Machine-learning estimates, not calculations

{"formula": "B-terminated magnesium diboride (101̄4) with a silver(111) overlayer", "xc": "estimated r²SCAN+rVV10", "remark": "this method has passed no lab check, and failed one on pairs that react", "ideal work of separation [J/m²]": 1.77}
{"formula": "Nb-terminated Nb₂AlC(0001) with an antimony(0001) overlayer", "xc": "estimated r²SCAN+rVV10", "remark": "this method has passed no lab check, and failed one on pairs that react", "ideal work of separation [J/m²]": 2.22}
{"formula": "P6/mmm LaZn5(10-10) on Pmmn Cu3Al(021)", "xc": "estimated r²SCAN+rVV10", "ideal work of separation [J/m²]": 2.97}
{"formula": "TaRu(101)/Pd₃S(111) interface", "xc": "estimated r²SCAN+rVV10", "ideal work of separation [J/m²]": 3.95}
{"formula": "Ta₃B₂(111)/barium tritelluride (100) interface", "xc": "estimated r²SCAN+rVV10", "remark": "this method failed a lab check: work of separation", "ideal work of separation [J/m²]": 2.57}
{"formula": "CaZn₂P₂(0001)/lead chlorofluoride (001) interface", "xc": "estimated r²SCAN+rVV10", "ideal work of separation [J/m²]": 0.31}
{"formula": "rhenium(101̄1)/AlGaN₂(010) [wurtzite (10-10)] interface", "xc": "estimated r²SCAN+rVV10", "remark": "this method failed a lab check: work of separation", "ideal work of separation [J/m²]": 3.54}
{"formula": "Fm-3m Ca(110) on Pm-3m ThTe(111)", "xc": "estimated r²SCAN+rVV10", "ideal work of separation [J/m²]": 1.22}
{"formula": "FeCo(110)/gallium(111) interface", "xc": "estimated r²SCAN+rVV10", "ideal work of separation [J/m²]": 3.46}
{"formula": "tin monoxide (001) with a rhodium(001) overlayer", "xc": "estimated r²SCAN+rVV10", "remark": "this method failed a lab check: a work of adhesion's change between two substrates", "ideal work of separation [J/m²]": 2.38}
{"formula": "Pm-3m TaIr3(100) on C2/m BiSe2(100)", "xc": "estimated r²SCAN+rVV10", "remark": "this method failed a lab check: work of separation", "ideal work of separation [J/m²]": 3.21}
{"formula": "hafnium diboride (112̄0)/Pt₂Te₃(0001) interface", "xc": "estimated r²SCAN+rVV10", "ideal work of separation [J/m²]": 1.42}
{"formula": "CoGa(110)/bcc tungsten(110) interface", "xc": "estimated r²SCAN+rVV10", "ideal work of separation [J/m²]": 4.67}
{"formula": "TaRu(110)/potassium chloride (100) interface", "xc": "estimated r²SCAN+rVV10", "remark": "this method failed a lab check: work of separation", "ideal work of separation [J/m²]": 0.73}
{"formula": "CoGa₃(111)/zirconium diboride (101̄1) interface", "xc": "estimated r²SCAN+rVV10", "ideal work of separation [J/m²]": 2.66}
{"formula": "P42/nmc HfO2(100) on Fm-3m LaN(100)", "xc": "estimated r²SCAN+rVV10", "ideal work of separation [J/m²]": 1.1}
{"formula": "Zr(0001) on LiGaO2(010) (β-NaFeO2 structure)", "xc": "estimated r²SCAN+rVV10", "remark": "this method failed a lab check: a work of adhesion's change between two substrates", "ideal work of separation [J/m²]": 3.38}
{"formula": "NbIr(110)/lithium nitride (112̄0) interface", "xc": "estimated r²SCAN+rVV10", "remark": "this method failed a lab check: work of separation", "ideal work of separation [J/m²]": 3.13}
{"formula": "strontium nitride iodide (0001)/barium trisulfide (101) interface", "xc": "estimated r²SCAN+rVV10", "ideal work of separation [J/m²]": 0.31}
{"formula": "platinum diphosphide (110)/tetragonal barium titanate (110) interface", "xc": "estimated r²SCAN+rVV10", "ideal work of separation [J/m²]": 1.37}
{"formula": "Mo₅Ge₃(100)/Bi₁₂GeO₂₀(100) interface", "xc": "estimated r²SCAN+rVV10", "remark": "this method failed a lab check: work of separation", "ideal work of separation [J/m²]": 1.67}
{"formula": "Pnma GeSe(100) on Pnma YCuS2(100)", "xc": "estimated r²SCAN+rVV10", "ideal work of separation [J/m²]": 0.32}
{"formula": "lead sulfide (100)/K₂PtS₂(011) interface", "xc": "estimated r²SCAN+rVV10", "ideal work of separation [J/m²]": 0.4}
{"formula": "YB-terminated yttrium diboride (112̄1) with a sodium(110) overlayer", "xc": "estimated r²SCAN+rVV10", "remark": "this method has passed no lab check, and failed one on pairs that react", "ideal work of separation [J/m²]": 0.94}
{"formula": "Pt₅Se₄(001)/silver hexafluoroantimonate (110) interface", "xc": "estimated r²SCAN+rVV10", "remark": "this method failed a lab check: work of separation", "ideal work of separation [J/m²]": 0.35}
{"formula": "Im-3m Nb(110) on F-43m YNiBi(110)", "xc": "estimated r²SCAN+rVV10", "remark": "this method failed a lab check: work of separation", "ideal work of separation [J/m²]": 2.96}
{"formula": "C-terminated ditungsten carbide (110) with a titanium(0001) overlayer", "xc": "estimated r²SCAN+rVV10", "remark": "this method has passed no lab check, and failed one on pairs that react", "ideal work of separation [J/m²]": 5.37}
{"formula": "cobalt aluminide (110)/Pd₁₆S₇(110) interface", "xc": "estimated r²SCAN+rVV10", "ideal work of separation [J/m²]": 3}
{"formula": "KNdTe₂(0001)/bismuth oxyiodide (001) interface", "xc": "estimated r²SCAN+rVV10", "ideal work of separation [J/m²]": 0.29}
{"formula": "Hf₂Ge(101)/silver gallium sulfide (101) interface", "xc": "estimated r²SCAN+rVV10", "remark": "this method failed a lab check: work of separation", "ideal work of separation [J/m²]": 1.98}
{"formula": "zinc chromite (100)/gallium antimonide (100) interface", "xc": "estimated r²SCAN+rVV10", "ideal work of separation [J/m²]": 1.59}
{"formula": "ε-GaSe(0001)/calcium tungstate (112) interface", "xc": "estimated r²SCAN+rVV10", "ideal work of separation [J/m²]": 0.25}